Sc3Fe in contact with a-ZrO2 by ML-r2SCAN (remark: a learned potential made the glass; this method failed a lab check) => effective work function 3.58 eV
crystalline CdW in contact with a-HfO2 by ML-r2SCAN (remark: a learned potential made the glass; this method failed a lab check) => effective work function 3.81 eV
Nb3Mo in contact with a-Al2O3 by ML-r2SCAN (remark: a learned potential made the glass; this method failed a lab check) => effective work function 3.89 eV
Sr3Cd in contact with a-ZrO2 by ML-r2SCAN (remark: a learned potential made the glass; this method failed a lab check) => effective work function 3.53 eV
Mo3W in contact with a-HfO2 by ML-r2SCAN (remark: a learned potential made the glass; this method failed a lab check) => effective work function 3.83 eV
Ti3Pb in contact with a-SiO2 by ML-r2SCAN (remark: a learned potential made the glass; this method failed a lab check) => effective work function 4.08 eV
Be in contact with a-HfSiO4 by ML-r2SCAN (remark: a learned potential made the glass; this method failed a lab check) => effective work function 3.90 eV
V3W in contact with a-ZrO2, with 2 interfacial O atoms per nm² by ML-r2SCAN (remark: a learned potential made the glass; this method failed a lab check) => effective work function 3.89 eV
RhRe on amorphous Al2O3 by ML-r2SCAN (remark: a learned potential made the glass; this method failed a lab check) => effective work function 4.61 eV
crystalline CrNbC2 in contact with a-HfSiO4 by ML-r2SCAN (remark: a learned potential made the glass; this method failed a lab check) => effective work function 4.62 eV
CdHf in contact with a-ZrO2 by ML-r2SCAN (remark: a learned potential made the glass; this method failed a lab check) => effective work function 3.68 eV
largely disordered Hf3Cu in contact with a-HfSiO4, with 2 interfacial O atoms per nm² by ML-r2SCAN (remark: a learned potential made the glass; this method failed a lab check) => effective work function 3.91 eV
largely disordered Cr3Ni in contact with a-ZrO2, with 4.5 interfacial O atoms per nm² by ML-r2SCAN (remark: a learned potential made the glass; this method failed a lab check) => effective work function 4.30 eV
crystalline TaC in contact with a-Al2O3 by ML-r2SCAN (remark: a learned potential made the glass; this method failed a lab check) => effective work function 3.80 eV
Ni3Sn in contact with a-SiO2 by ML-r2SCAN (remark: a learned potential made the glass; this method failed a lab check) => effective work function 4.33 eV
largely disordered Hf3Cu on amorphous HfSiO4 with 7 O/nm² between them by ML-r2SCAN (remark: a learned potential made the glass; this method failed a lab check) => effective work function 3.85 eV